Crystal; Symmetry; Method; Result
CuC₄O₂H₄F₂; C2/m, No. 12; ML-DFT-HSE06; high-frequency dielectric constant ε_∞ 2.63
intermetallic CoNi₂Mn₄; P6̄, No. 174; ML-DFT-r2SCAN; bulk resistivity at room temperature 28.4 μΩ cm